Approximate values from a learned model for materials that may not exist (not first-principles results)

When crystalline Ti3TaC4 on amorphous Al2O3 with 2 O/nm² between them is calculated with ML-r2SCAN (remark: a learned potential made the glass; this method failed a lab check), the effective work function is 5.25 eV.
When amorphous Al2O3 with a crystalline Tl3VN4 overlayer is calculated with ML-r2SCAN (remark: a learned potential made the glass; this method failed a lab check), the effective work function is 4.07 eV.
When amorphous Al2O3 with a V3Al overlayer is calculated with ML-r2SCAN (remark: a learned potential made the glass; this method failed a lab check), the effective work function is 3.83 eV.
When amorphous HfO2 with a crystalline ReRu overlayer is calculated with ML-r2SCAN (remark: a learned potential made the glass; this method failed a lab check), the effective work function is 4.43 eV.